Predictions of a model fitted to DFT for real and hypothetical materials (not simulated directly)

amorphous Al0.5Si0.5O1.5N0.17 on Ge
functional: ML-r2SCAN with hybrid band edges
remark: a learned potential made the glass; this method failed a lab check
electron barrier: 3.62 eV

amorphous Al0.8P0.2O1.7/GaN interface
functional: ML-r2SCAN with hybrid band edges
remark: a learned potential made the glass; this method failed a lab check
electron barrier: 3.36 eV

amorphous TaSmO4/GaN interface
functional: ML-r2SCAN with hybrid band edges
remark: a learned potential made the glass; this method failed a lab check; 4f levels left out
electron barrier: 1.62 eV

amorphous Ca0.5Ta0.5O1.5N0.17 on 4H-SiC
functional: ML-r2SCAN with hybrid band edges
remark: a learned potential made the glass; this method failed a lab check
electron barrier: 0.10 eV